Surrogate-model predictions

Q: What does estimated HSE give for the complex formed by a P atom occupying a Ga lattice site and a Se atom occupying an As lattice site in zinc-blende AsGa (space group F$\bar{4}$3m, #216)?
A: The binding energy E$_{b}$ for neutral defects (positive if bound) is 0.72 eV.

Q: What does ML-predicted HSE give for the complex formed by a S atom occupying a C lattice site and a Te atom occupying a C lattice site in 4H-CSi?
A: The binding energy E$_{b}$ for $\mathrm{S_{C}}$ (q = +1) + $\mathrm{Te_{C}}$ (q = 0) ⇌ ($\mathrm{S_{C}}$-$\mathrm{Te_{C}}$) (q = +1) (positive if bound) is 0.14 eV.

Q: What does ML-HSE give for the complex formed by an As atom occupying an O lattice site and an In atom occupying a Ti lattice site in anatase O$_{2}$Ti (space group I4$_{1}$/amd, #141)?
A: The binding energy E$_{b}$ for $\mathrm{As_{O}}$ (q = +3) + $\mathrm{In_{Ti}}$ (q = -1) ⇌ ($\mathrm{As_{O}}$-$\mathrm{In_{Ti}}$) (q = +2) (positive if bound) is 0.67 eV.

Q: What does estimated HSE give for the complex formed by a Cd atom occupying an In lattice site and a La atom occupying an In lattice site in ZB InP?
A: The binding energy E$_{b}$ for E$_{F}$ at the VBM (positive if bound) is 0.14 eV.

Q: What does estimated HSE give for the complex formed by a Be atom occupying a Cu lattice site and a Nb atom occupying a Cu lattice site in cuprite Cu$_{2}$O?
A: The binding energy E$_{b}$ for E$_{F}$ at the VBM (positive if bound) is -0.73 eV.

Q: What does ML-predicted HSE give for La on Ca's site next to Mg on Ca's site in CaF2 (space group Fm-3m)?
A: The binding energy E$_{b}$ for neutral defects (positive if bound) is 0.44 eV.

Task: estimate the surrogate HSE result for the complex formed by substitutional Al and substitutional Ca in C (space group Fd$\bar{3}$m, #227).
Answer: binding energy E$_{b}$ for E$_{F}$ at the CBM (positive if bound) -1.51 eV

Q: What does ML-HSE give for the complex formed by an Ag atom occupying a Hf lattice site and Na at an interstitial site in baddeleyite-type HfO$_{2}$?
A: The binding energy E$_{b}$ for $\mathrm{Ag_{Hf}}$ (q = +1) + $\mathrm{Na_{i}}$ (q = +1) ⇌ ($\mathrm{Ag_{Hf}}$-$\mathrm{Na_{i}}$) (q = +2) (positive if bound) is 0.2 eV.

Q: What does ML-predicted HSE give for interstitial H next to interstitial N in monoclinic ZrO2 (space group P21/c)?
A: The binding energy E$_{b}$ for $\mathrm{H_{i}}$ (q = +1) + $\mathrm{N_{i}}$ (q = +1) ⇌ ($\mathrm{H_{i}}$-$\mathrm{N_{i}}$) (q = +2) (positive if bound) is 0.19 eV.

Q: What does surrogate HSE give for the complex formed by a Hf atom occupying a Ge lattice site and a Zn atom occupying a Ge lattice site in argutite (GeO$_{2}$)?
A: The binding energy E$_{b}$ for neutral defects (positive if bound) is 0.29 eV.

Task: estimate the surrogate HSE result for the complex formed by substitutional Al and substitutional I in diamond cubic Si.
Answer: binding energy E$_{b}$ for neutral defects (positive if bound) 2.18 eV

Task: estimate the estimated HSE result for the complex formed by a Be atom occupying an Al lattice site and the Al vacancy in theta-Al$_{2}$O$_{3}$.
Answer: binding energy E$_{b}$ for E$_{F}$ at the VBM (positive if bound) 0.12 eV

Task: estimate the estimated HSE result for Ca on Si's site next to N on O's site in alpha-quartz SiO2 (space group P3221).
Answer: binding energy E$_{b}$ for neutral defects (positive if bound) 2.66 eV

Task: estimate the ML-predicted HSE result for Sn on Al's site next to Zr on Al's site in wurtzite AlN (space group P63mc).
Answer: binding energy E$_{b}$ for $\mathrm{Sn_{Al}}$ (q = -1) + $\mathrm{Zr_{Al}}$ (q = -1) ⇌ ($\mathrm{Sn_{Al}}$-$\mathrm{Zr_{Al}}$) (q = -2) (positive if bound) 1.03 eV

Task: estimate the estimated HSE result for Se on S's site next to interstitial O in 2H-WS2 (space group P63/mmc).
Answer: binding energy E$_{b}$ for E$_{F}$ at the VBM (positive if bound) 0 eV

Task: estimate the ML-estimated HSE result for the complex formed by a Si atom occupying an O lattice site and Cr at an interstitial site in GaInO$_{4}$Zn (space group P2/m, #10) (chemically ordered alloy).
Answer: binding energy E$_{b}$ for neutral defects (positive if bound) 2.5 eV

Q: What does surrogate HSE give for the complex formed by a F atom occupying a N lattice site and interstitial N in alpha-GaN?
A: The binding energy E$_{b}$ for E$_{F}$ at midgap (positive if bound) is 1.64 eV.